Machine-learning estimates, not calculations

Crystal	System	Theory	Remark	Result
ferroelectric orthorhombic hafnium oxide	O-In pair (O_i–In_Hf)	surrogate HSE06	-	binding energy (positive if they attract) (Fermi level at the host's own trapped hole's level) 0.47 eV
β-gallium oxide	F-As pair (F_O–As_O)	ML-HSE06	shallow levels aren't counted	transition level above valence band (+4/+2) 1.37 eV